ZrTe₂Se₆ (20-1) (C2/m) by ML-r2SCAN+rVV10 → surface energy 0.19 J/m2
Sc₅NSe₄ (100) (I4/m) by ML-r2SCAN meta-GGA → surface energy 0.62 J/m2
Ru₂O₅ (ruthenium oxide) (C2/c), (40-1) facet by ML-r2SCAN meta-GGA → surface energy 1.11 J/m2
ScAl2 (Imma), (101) surface by ML-r2SCAN meta-GGA → surface energy 1.40 J/m2
Zn9B4Au2S8 (Cmmm), (130) surface by ML-r2SCAN meta-GGA → surface energy 0.49 J/m2
Sr₆P₂NS (100) (P2₁/c) by ML-r2SCAN meta-GGA → surface energy 0.50 J/m2
Ra₉Y₂O₁₂ (radium yttrium oxide) (P-3m1), (01-11) facet by ML-r2SCAN meta-GGA → surface energy 0.53 J/m2
NaAuN (sodium gold nitride) (Cmce), (010) facet by ML-r2SCAN+rVV10 → surface energy 0.48 J/m2